Surrogate-model predictions for real and hypothetical materials (not simulated directly).

[ML-HSE06 hybrid DFT] monoclinic Ba6S2Se3Te (C2/m): predicted energy band gap = 2.55 eV
[ML-HSE06 hybrid DFT] trigonal Br6Ca2Ge (P-31m): predicted energy band gap = 4.27 eV
[ML-HSE06 hybrid DFT] monoclinic AsCu8Ga7O16 (C2/m): predicted energy band gap = 2.27 eV
[ML-QSGW] orthorhombic PdSSe (P2_12_12_1): predicted energy band gap = 1.24 eV
[ML-GW (G₀W₀@r²SCAN)] orthorhombic Cd2HgSeTe2 (Cmc2_1): predicted energy band gap = 1.07 eV
[ML-HSE06 hybrid DFT] orthorhombic Ag2CdGeS3Se (Pmma): predicted energy band gap = 1.48 eV
[ML-HSEsol] trigonal CNSY3 (P3m1): predicted energy band gap = 0.55 eV
[ML-HSE06 hybrid DFT] monoclinic B2F9O6Tm5 (C2/c) (remark: 4f levels left out): predicted energy band gap = 8.04 eV